Estimates, from a fitted model

Columns: ML-estimated tensile modulus [GPa]; ML-estimated atomic volume Ω [Å³ per atom]; ML-estimated total thermal conductivity [W/(m K)]
Ti1.9Pt0.1TlC = 206 15.10 29.3
Gd3Co2.6Si1.4 = 100 19.40 5.3
Fe3C2 = 252 9.00 14.5
Cu0.91Ir0.09 = 151 12.09 77
Nb0.98Co2.02 (No. 194) = 287 12.82 16.3
Ta0.2V0.8C = 472 9.64 27.0
Fe3N2 = 236 9.61 13.0
EuFeSi = 89 20.3 4.76